Estimates, from a fitted model

# ML-estimated forbidden gap [eV]; ML-estimated Debye temperature [K]; ML-estimated volume per atom [Å³]
SnO1.3Se0.7: 1.8, 290, 17.43
InAs0.66Sb0.34: 0.14, 230, 30.0
KVSe2: 0.8, 240, 23.7
La1.96Pr0.04InN3: 1.8, 350, 16.75
K3Sm(AsO4)2: 5.2, 340, 16.02
NaTiCu3S4: 2.1, 280, 19.52
Be3As2: 1.3, 500, 14.31
Rb2.96K0.04NaMo2O8: 4.7, 260, 18.45
V2Cd4Br3: 1.7, 180, 23.8
Sr1.65Ca0.35MnGe2O7: 3.4, 380, 14.80
Si0.7Ge0.3Te2: 0.79, 160, 31.9
Sr3Mg3Sn5Pb2S18: 1.8, 250, 23.7
Eu9In8As2P12: 0.57, 250, 25.8
AlCdLa3Te7: 1.5, 180, 32.7
ZrFe2O5: 2.0, 550, 11.26
Nb6PbCl14 (Pn-3): 1.1, 210, 22.9
BaLi1.92Ag0.08GeS4: 3.4, 290, 22.1
Cs0.95K0.05SbTe2: 0.50, 130, 40.6
Rb4As3Pd3S12: 1.7, 170, 27.1
Zn0.97Hg0.03Se: 2.4, 270, 22.8
Cd0.8705Mg0.0967Cr0.0416Se0.9912: 2.0, 180, 27.5
CsRbZnBi2Se5: 1.3, 150, 31.9
Lu0.2Tb0.8VO4: 3.6, 410, 13.48
Ag2SnTeO6: 2.1, 320, 13.28